Estimates from a network trained on simulations for possibly hypothetical materials

orthorhombic K2NaGaAs2 [No. 72]; ML-r²SCAN+rVV10; estimated volumetric deformation potential of the energy gap: -4.29 eV
tetragonal CuNiTe4AsAu [No. 121]; ML-r2SCAN; density: 7.41 g/cm^3
tetragonal Cu2GaSnS4 [No. 121]; ML-r2SCAN; ΔH_f (incl. SOC): -0.45 eV per atom
LaRu2In2 [P4/nmm]; ML-r2SCAN; ρλ product along the best axis: 15.4 ×10⁻¹⁶ Ω m²
cubic Mg8NiFe6PuO24 [No. 221]; ML-r2SCAN; saturation magnetization: 0.599 T
Fe8Ti15SnO40 [P1]; ML-HSE06; largest atom-resolved magnetic moment: 3.61 μ_B
Zn4Te5SeS5 [I-42m]; ML-r2SCAN; hole effective mass along the c axis: 1.70 mₑ
ZrHfZn2 [P4/mmm]; ML-r2SCAN; bare Drude plasma energy: 2.41 eV
Fm-3m LiF(100) on Pnma MoO3(100); ML-r²SCAN+rVV10; shortest nearest-neighbour distance across the interface: 2.40 Å
tetragonal BaAl2 (101) [No. 141]; ML-r2SCAN; scalar surface stress ½ Tr f (positive if tensile): 0.53 N/m
rhombohedral ordered TiFe2Ge0.25Si0.75 [No. 166]; ML-r2SCAN; pressure derivative of the band gap: 3 meV/GPa
Ca3Mg16 [P63/mcm]; ML-r2SCAN; bare Drude plasma energy: 3.81 eV
orthorhombic Mo3CrC3 [No. 59]; ML-r2SCAN (remark: probably metallic, and in good metals electrons carry most of the heat); minimum lattice thermal conductivity κ_min: 1.96 W m⁻¹ K⁻¹
tetragonal Cu2NiAgSnPd [No. 129]; ML-r2SCAN; E_ZPE: 25.4 meV per atom
Bi5Rh [C2/m]; ML-r2SCAN; ρ_0λ product: 21.7 ×10⁻¹⁶ Ω m²
Al3Fe16Si13Ir2 [Pmmm]; ML-r2SCAN; elastic modulus c11: 462 GPa
orthorhombic CsPdO2 [No. 63]; ML-r²SCAN+rVV10 shifted to the HSE06 gap; α_dir(589 nm): 5.6 per μm
Ca2Rh7 [R-3m]; ML-r2SCAN; ε_2 at 633 nm: 25.1
Im-3m Na(110) on Fm-3m VN(100); ML-r²SCAN+rVV10; work function of the film minus that of the substrate: -0.82 eV
monoclinic ordered Mg0.25Cd0.75Ga2SeS3 [No. 15]; ML-r²SCAN shifted to the HSE06 gap; ideal solar cell efficiency for a 0.5 μm thick absorber with direct absorption only: 5.7 %
tetragonal Ga3TiCo2 [No. 123]; ML-r2SCAN; ΔH_f (incl. SOC): -0.24 eV per atom
orthorhombic Mg8ZnAl2 [No. 71]; ML-r2SCAN; visible transmittance T_vis at a film thickness of 10 nm: 12.5 %
Ce3Ru2Ge2 [Pbcm]; ML-r2SCAN; density: 8.48 g/cm^3
orthorhombic Nb5Co [No. 65]; ML-r2SCAN; mean sound speed: 2.82 km s⁻¹